{"formula": "tetragonal Co9Au8Sb2", "sg": "I4/mmm", "case": "(001) facet", "xc": "ML-RPBE", "RPBE adsorption energy of Cl [eV]": 0.1}